Estimates for ideal, clean interfaces

P4/mmm CoPt(101) on Fm-3m BaS(100) was studied in surrogate r²SCAN+rVV10 (remark: this method failed a lab check: work of separation), where its work of interfacial separation equals 1 J/m^2.
Within surrogate r²SCAN+rVV10, CuZn(110) on V-terminated V3Si(001) (remark: this method has passed no lab check, and failed one on pairs that react) is found to have a work of separation (WoS) of 3.3 J/m^2.
Fm-3m GdSb(100) on I4/m Nb5Se4(100) was studied in surrogate r²SCAN+rVV10, where its work of interfacial separation equals 1.1 J/m^2.
monoclinic Nb2Se(001) on orthorhombic P2O5(100) was studied in surrogate r²SCAN+rVV10 (remark: this method failed a lab check: work of separation), where its work of interfacial separation equals 0.6 J/m^2.
cubic Ta3Al2C(110) on cubic Nb3Pt(110) was studied in surrogate r²SCAN+rVV10, where its work of interfacial separation equals 5.1 J/m^2.
MAX-phase Ti2GaN(10-10) on D03 LaMg3(110) was studied in surrogate r²SCAN+rVV10, where its work of interfacial separation equals 1.7 J/m^2.
cubic PbS(100) on antifluorite K2Te(110) was studied in surrogate r²SCAN+rVV10, where its work of interfacial separation equals 0.4 J/m^2.
P63/mmc ScTe(10-11) on R-3m MoB2(10-14) was studied in surrogate r²SCAN+rVV10, where its work of interfacial separation equals 2.3 J/m^2.